Machine-learning estimates for real and hypothetical materials (not first-principles results).

the interface between crystalline Ti3NbC4 and a-Al2O3 was studied in ML-r2SCAN meta-GGA (remark: a learned potential made the glass; this method failed a lab check), where its effective work function equals 4.3 eV.
Within ML-RPBE, the (001) surface plane of Sc3GeS2 in I4/mmm, No. 139 is found to have an adsorption energy of OH by RPBE of -0.6 eV.
Within ML-r2SCAN meta-GGA, the (10-10) surface of CoRuSi in P-62m is found to have a work function of 4.7 eV.
Within ML-r2SCAN meta-GGA, the (101) surface plane of HfPt5Ge in P4/mmm, No. 123 is found to have a work function of 4.8 eV.
C14H26N4 in P222 was studied in ML-r2SCAN+rVV10, where its hole mass equals 7 m_e.
KNb7O9 in P4/mmm, No. 123 was studied in ML-r2SCAN meta-GGA, where its resistivity at 300 K equals 45 μΩ cm.
Within ML-r2SCAN+rVV10, rhombohedral AgInO2(01-12) with a cubic perovskite KTaO3(110) overlayer (remark: this method failed a lab check) is found to have a work of separation of 1.0 J/m².
tetragonal SnO2(110) with a cubic Y2Ti2O7(110) overlayer was studied in ML-r2SCAN+rVV10 (remark: this method failed a lab check), where its work of separation equals 1.2 J/m².
an In0.1875Al0.8125As0.0625P0.9375/Al0.1875Ga0.8125As0.875P0.125 heterostructure, coherently strained to (001)-oriented In0.625Al0.375As was studied in ML-HSE06 + spin-orbit coupling (remark: this method failed a lab check), where its hole barrier from the first layer into the second equals -0.6 eV.
Ta3As2 in I4/mmm, No. 139 was studied in ML-r2SCAN meta-GGA, where its bulk modulus equals 101 GPa.
Li9PrY2Sb6 in R3m, No. 160 was studied in ML-r2SCAN meta-GGA (remark: 4f levels left out), where its predicted band gap equals 0.1 eV.
Sr3Mn5Pb2O15 in C222, No. 21 was studied in ML-r2SCAN+U and HSE06, where its electronic permittivity equals 5.7.
melt-quenched amorphous Ag48Te28Se24 (at.%) was studied in ML-r2SCAN+rVV10 (remark: a learned potential made the glass), where its Young's modulus equals 34 GPa.
PClF4 in Cmcm, No. 63 was studied in ML-HSE06 hybrid DFT, where its predicted band gap equals 7.5 eV.
Within ML-HSE06 + spin-orbit coupling, a CdS0.3125Se0.6875/ZnSe0.125Te0.875 heterostructure, coherently strained to (110)-oriented InAs0.0625P0.9375 (remark: this method failed a lab check) is found to have a hole barrier from the first layer into the second of -0.9 eV.
Sc8RhPd2 in Pmc21 was studied in ML-r2SCAN meta-GGA, where its formation energy equals -0.5 eV/atom.